Predictions of a model fitted to DFT for known or invented materials

With ML-r²SCAN+U, we obtain for SrTi<sub>2</sub>GaO<sub>6</sub> in P1 an estimated hydrostatic deformation potential of the gap (dE_g/dlnV) of 2.60 eV.
With ML-DFT (r2SCAN), we obtain for YGaS<sub>3</sub> in Cmcm an estimated hydrostatic deformation potential of the gap (dE_g/dlnV) of 1.26 eV.